At the ML-r²SCAN level, Ce3CuSi2Ni5N4 (space group #139) (remark: probably metallic, and in good metals electrons carry most of the heat) shows a minimum lattice thermal conductivity of 1.26 W/(m K).
According to ML-r²SCAN, Np3P11 (space group #1) has a minimum lattice thermal conductivity of 0.749 W/(m K).
At the ML-r²SCAN level, InPt9Al2 (space group #123) (remark: probably metallic, and in good metals electrons carry most of the heat) shows a minimum lattice thermal conductivity of 0.812 W/(m K).
According to ML-r²SCAN, Y2SiO4F2 (space group #62) has a minimum lattice thermal conductivity of 1.46 W/(m K).